A fitted model's guesses for materials that may not exist.

With ML-r2SCAN, we obtain for La2NiSn2 (C2/m) a lowest plasma frequency of 1.41 eV.